Machine-learned estimates follow: all values approximate what the named method would give, and none is a calculation or measurement. Some random noise has been added.

For a system consisting of Be (0001)/NiSi2 (110) with 11.0 atoms/nm² of chlorine between film and substrate (remark: not checked against measurements), the ML-predicted DFT-r2SCAN work of separation after relaxation is 0.1 J/m2.
In the ML-predicted r²SCAN+rVV10 description of LaAlO3 (10-14) coated with CuPd (110), with a sheet density of 4.9e14 magnesium atoms per cm² at the boundary (remark: this method failed a lab check: a work of adhesion's change between two substrates), the relaxed separation work (lower of the values for leaving the impurity on the film or on the substrate) is about 1.4 J/m2.
This section concerns the Ru (0001)/MoO2 (-101) interface with fluorine at a dose of 1.1e15 cm^-2 (remark: not checked against measurements), whose relaxed separation energy per unit area in ML-predicted DFT-r2SCAN is about 0.61 J/m2.
We consider an interface holding 4.2 atoms of hydrogen per square nanometre between Au (111) and O-terminated PtCoO2 (0001) (remark: this method has passed no lab check, and failed one on pairs that react), for which the ML-predicted r²SCAN+rVV10 relaxed separation work is 0.4 J/m2.
We report the ML-predicted DFT-r2SCAN work of adhesion (energy per area to part the interface into relaxed surfaces, leaving the impurity where the energy is lower) for the Re (0001)/YVO4 (100) interface with nitrogen at 7.9 atoms per nm² (remark: not checked against measurements) as 0.8 J/m2.
The predicted interfacial work of separation for the Pb (001)/Mo2C (111) junction incorporating a sheet density of 6.8e14 chlorine atoms per cm² (remark: this method has passed no lab check, and failed one on pairs that react), using ML-predicted r²SCAN+rVV10, is 0.56 J/m2.
The ML-predicted DFT-r2SCAN value of the relaxed separation work (lower of the values for leaving the impurity on the film or on the substrate) for an interface holding 3.8e14 atoms/cm² of manganese between Pd (001) and Y2O3 (110) (remark: not checked against measurements) is 1.2 J/m2.
The table lists the ML-predicted r²SCAN+rVV10 interfacial work of separation (both surfaces relaxed, impurity retained by the one that binds it more strongly) for Ag (001) on TaSi2 (11-21) with 1.0e15 atoms/cm² of sulfur where the two meet (remark: this method has passed no lab check, and failed one on pairs that react) as about 1.2 J/m2.
Modelling baddeleyite-type ZrO2 (-111) coated with Ag (111), with sulfur at a coverage of 0.89 ML at the boundary (remark: this method failed a lab check: a work of adhesion's change between two substrates) with ML-predicted r²SCAN+rVV10, one finds that the interfacial work of separation is 0.5 J/m2.
The ML-predicted DFT-r2SCAN work of separation (relaxed, with the impurity staying on whichever surface gives the lower energy) for Pt (111)/YOF (0001) with 8.1e14 hydrogen atoms per square centimetre between film and substrate (remark: not checked against measurements) is 0.2 J/m2.
The ML-predicted r²SCAN+rVV10 relaxed work of separation (cost per unit area of detaching the film, with the impurity on the more favourable face) for a layer of Ga (010) on a substrate of Sr-terminated SrVO3 (001) with 0.88 ML of carbon sandwiched between them (remark: this method has passed no lab check, and failed one on pairs that react) is about 0.7 J/m2.
For reference, the ML-predicted DFT-r2SCAN relaxed interfacial work of separation for an overlayer of NiAl (110) on VSi2 (11-21) with chromium at an areal density of 7.6 nm^-2 at the buried interface (remark: not checked against measurements) is about 2.96 J/m2.
For an overlayer of Pb (111) on HfGeO4 (112) with nitrogen at 2.3 atoms per nm² at the buried interface (remark: not checked against measurements), ML-predicted DFT-r2SCAN gives the interfacial work of separation (both surfaces relaxed, impurity retained by the one that binds it more strongly) as 0.9 J/m2.
According to ML-predicted DFT-r2SCAN, the relaxed film-substrate work of separation for the Ag (111)/Ru-terminated RuSi (111) interface after the addition of 1.7e14 carbon atoms per square centimetre (remark: not checked against measurements) equals 1.86 J/m2.
The entry for the La (111)-on-TaB (111) interface carrying 3/4 ML of nitrogen (remark: not checked against measurements) records the ML-predicted DFT-r2SCAN separation energy per unit area (after relaxation, impurity kept on the side that minimizes the energy) as 2.5 J/m2.
For In (101) bonded to HfSi (111) with 1/2 ML of fluorine in between (remark: this method has passed no lab check, and failed one on pairs that react), ML-predicted r²SCAN+rVV10 gives the relaxed work of separation (cost per unit area of detaching the film, with the impurity on the more favourable face) as 0.7 J/m2.
